Surrogate-model predictions

crystal; method; remark; result
I4/mcm CuAl2(101) on Pnma SrCO3(001); ML-estimated r2SCAN+rVV10; this method failed a lab check: work of separation; interface separation energy 0.42 J/m²
Fm3̄m Ir₂P(110)/Pa3̄ CuS₂(110); ML-estimated r2SCAN+rVV10; -; interface separation energy 2.35 J/m²
Pm3̄m TmMg(100)/C2/m Pt₃Si(101̄); ML-estimated r2SCAN+rVV10; -; interface separation energy 4.33 J/m²
Pnma GeSe(001) on R-3m Bi2Te3(0001); ML-estimated r2SCAN+rVV10; -; interface separation energy 0.23 J/m²
Pm3̄n W(111)/Fm3̄m Cu(100); ML-estimated r2SCAN+rVV10; -; interface separation energy 4.25 J/m²
R3̄m Pt₂Te₃(0001)/Cmc2₁ Cs₂S₃(110); ML-estimated r2SCAN+rVV10; this method failed a lab check: work of separation; interface separation energy 0.24 J/m²
Zn(0001)/Sr₂TiO₄(001) interface; ML-estimated r2SCAN+rVV10; this method failed a lab check: a work of adhesion's change between two substrates; work of interfacial separation per unit area 0.8 J/m²
P-3m1 Ni2In3(10-10) on Fd-3m LuRh2(110); ML-estimated r2SCAN+rVV10; -; interface separation energy 3.24 J/m²
Pmn2₁ WTe₂(001)/Fm3̄m DyH₂(111); ML-estimated r2SCAN+rVV10; -; interface separation energy 1.06 J/m²
I4̄2d CuInSe₂(110)/Pna2₁ BiInO₃(010); ML-estimated r2SCAN+rVV10; -; interface separation energy 1.07 J/m²
P63/mmc La(0001) on Cmcm Al2TiO5(011); ML-estimated r2SCAN+rVV10; this method failed a lab check: work of separation; interface separation energy 1.29 J/m²
Fm-3m Pd(100) on Fm-3m Rb2Se(110); ML-estimated r2SCAN+rVV10; this method failed a lab check: work of separation; interface separation energy 1.22 J/m²
P63/mmc Ti3AlC2(0001) on Pm-3m ScPd3(100); ML-estimated r2SCAN+rVV10; -; interface separation energy 4.51 J/m²
I4/mmm ZrH₂(101)/P2/c GdTaO₄(010); ML-estimated r2SCAN+rVV10; this method failed a lab check: work of separation; interface separation energy 1.22 J/m²
Pnma GeS(001)/Fd3̄m Ca₂Ta₂O₇(100); ML-estimated r2SCAN+rVV10; -; interface separation energy 0.78 J/m²
Fm3̄m TiC(100)/P6₃/mmc Be(101̄0); ML-estimated r2SCAN+rVV10; -; interface separation energy 2.65 J/m²
Pm3̄m TmAu(111)/Pmmn Cu₃Al(001); ML-estimated r2SCAN+rVV10; -; interface separation energy 2.67 J/m²
R-3m RbYS2(0001) on P4/nmm PrOI(001); ML-estimated r2SCAN+rVV10; -; interface separation energy 0.15 J/m²
I4/mmm TiAl3(112) on Pnma TlAgTe(100); ML-estimated r2SCAN+rVV10; this method failed a lab check: work of separation; interface separation energy 1.05 J/m²
Pnma SrIn₂O₄(001)/F4̄3m LiZnN(110); ML-estimated r2SCAN+rVV10; -; interface separation energy 1.58 J/m²
I4/mmm MoSi₂(001)/P4/mmm SrNb₄O₆(001); ML-estimated r2SCAN+rVV10; -; interface separation energy 1.28 J/m²
Fm3̄m YH₂(110)/F4̄3m NbRuSb(110); ML-estimated r2SCAN+rVV10; this method failed a lab check: work of separation; interface separation energy 2.13 J/m²
Fm3̄m La(100)/P6₃/mmc ZrNi₃(101̄0); ML-estimated r2SCAN+rVV10; -; interface separation energy 3.3 J/m²
P63/mmc Hf2S(10-10) on Pm-3m LaSn3(111); ML-estimated r2SCAN+rVV10; -; interface separation energy 2.01 J/m²